A fitted model's guesses (not simulated directly)

According to ML-r2SCAN meta-GGA, glassy LaSiTiOx (La:Si:Ti = 57:27:16) (remark: a learned potential made the glass) has a predicted Eg (with band tails) of 3.77 eV.

At the ML-HSE06 hybrid DFT level, amorphous Th40Si37Sc12Zn11 oxide (remark: a learned potential made the glass) shows a predicted Eg (with band tails) of 5.48 eV.

According to ML-r2SCAN+D3, amorphous As20S60Te20 (remark: a learned potential made the glass) has a predicted electronic band gap ignoring tail states of 1.49 eV.

According to ML-HSE06 hybrid DFT, glassy Si-La-Ta-O-N (cation ratio Si:La:Ta = 54:35:11, N/(N+O) = 0.22) (remark: a learned potential made the glass) has a predicted Eg (with band tails) of 4.28 eV.

According to ML-r2SCAN meta-GGA, glassy AlLaSiOx (Al:La:Si = 60:30:10) (remark: a learned potential made the glass) has a predicted Eg (with band tails) of 4.22 eV.

At the ML-r2SCAN+D3 level, amorphous Ge10Sb16Te42S32 (remark: a learned potential made the glass) shows a predicted electronic band gap ignoring tail states of 1.23 eV.

At the ML-r2SCAN+D3 level, amorphous Ge23Se65S12 (remark: a learned potential made the glass) shows a predicted electronic band gap ignoring tail states of 1.86 eV.

According to ML-r2SCAN+D3, glassy Si–As–Se–S (5 at.% Si, 25 at.% As, 11 at.% Se and 59 at.% S) (remark: a learned potential made the glass) has a predicted electronic band gap ignoring tail states of 2.12 eV.

According to ML-r2SCAN+D3, glassy Ge–Se–S (21 at.% Ge, 44 at.% Se and 35 at.% S) (remark: a learned potential made the glass) has a predicted electronic band gap ignoring tail states of 2.02 eV.

At the ML-HSE06 hybrid DFT level, amorphous Ge12Y6Te74S8 (remark: a learned potential made the glass) shows a predicted electronic band gap ignoring tail states of 1.36 eV.

At the ML-r2SCAN+D3 level, glassy Si–Se–S (26 at.% Si, 32 at.% Se and 42 at.% S) (remark: a learned potential made the glass) shows a predicted electronic band gap ignoring tail states of 2.59 eV.

At the ML-r2SCAN meta-GGA level, glassy Si-Sr-O-N (cation ratio Si:Sr = 91:9, N/(N+O) = 0.21) (remark: a learned potential made the glass) shows a predicted Eg (with band tails) of 3.64 eV.

According to ML-HSE06 hybrid DFT, amorphous Ga25Se59Te16 (remark: a learned potential made the glass) has a predicted electronic band gap ignoring tail states of 1.67 eV.

According to ML-r2SCAN+D3, glassy Ge–Si–Sb–Te–Se (24 at.% Ge, 32 at.% Si, 12 at.% Sb, 16 at.% Te and 16 at.% Se) (remark: a learned potential made the glass) has a predicted electronic band gap ignoring tail states of 1.22 eV.

According to ML-HSE06 hybrid DFT, amorphous Si63Al22Ta15 oxynitride with 15% N (remark: a learned potential made the glass) has a predicted Eg (with band tails) of 4.02 eV.

According to ML-HSE06 hybrid DFT, glassy AlSiMgOx (Al:Si:Mg = 66:21:13) (remark: a learned potential made the glass) has a predicted Eg (with band tails) of 5.27 eV.

At the ML-r2SCAN meta-GGA level, glassy SiScAlTaOx (Si:Sc:Al:Ta = 44:34:19:3) (remark: a learned potential made the glass) shows a predicted Eg (with band tails) of 4.24 eV.

According to ML-r2SCAN meta-GGA, glassy Si-Y-O-N (cation ratio Si:Y = 82:18, N/(N+O) = 0.23) (remark: a learned potential made the glass) has a predicted Eg (with band tails) of 3.75 eV.

At the ML-HSE06 hybrid DFT level, glassy SiMgOx (Si:Mg = 64:36) (remark: a learned potential made the glass) shows a predicted Eg (with band tails) of 5.49 eV.

According to ML-r2SCAN meta-GGA, glassy SiAlYOx (Si:Al:Y = 72:26:2) (remark: a learned potential made the glass) has a predicted Eg (with band tails) of 4.83 eV.

At the ML-HSE06 hybrid DFT level, amorphous Si96Sc4 oxynitride with 23% N (remark: a learned potential made the glass) shows a predicted Eg (with band tails) of 4.59 eV.

According to ML-HSE06 hybrid DFT, glassy scandium lanthanum oxide (La/(Sc+La) = 0.47) (remark: a learned potential made the glass) has a predicted Eg (with band tails) of 4.90 eV.

At the ML-HSE06 hybrid DFT level, glassy Si–As–Sb (9 at.% Si, 51 at.% As and 40 at.% Sb) (remark: a learned potential made the glass) shows a predicted electronic band gap ignoring tail states of 1.43 eV.

According to ML-HSE06 hybrid DFT, glassy SiMgTiOx (Si:Mg:Ti = 73:18:9) (remark: a learned potential made the glass) has a predicted Eg (with band tails) of 4.53 eV.